Estimates, from a fitted model

For each compound: ML-estimated bulk modulus [GPa]; ML-estimated thermal conductivity [W/(m K)]; ML-estimated volume per atom [Å³]
Eu2C3 is 70 4.2 16.9
Ti2BO is 217 32 10.4
Al2Mo is 157 9 15.0
orthorhombic RbI3 (rubidium triiodide) (space group Pnma) is 6.4 0.42 45
Mn2Si0.935O4.408F1.92H0.08 is 81 3.6 11.2
Ba2Y0.48Ce0.52Cu3O6.85 is 110 3.0 13.8
Cu0.81Au0.19 is 151 210 12.8
HfCu4.84Ag0.16 is 151 20 13.3
Bi2W4O11 is 135 7.3 13.9
LaBr is 49.4 18 29
Sn4Y2N6C is 74 3.4 16.5
AgZnV2SbO9 is 88 1.6 13.2
Pb2MoO6 is 72 1.7 14.4
NiIrCr is 236 32 12.5
SnPH3RuO8 is 53 2.8 10.6
Ta0.05Nb0.95B is 265 74 11.4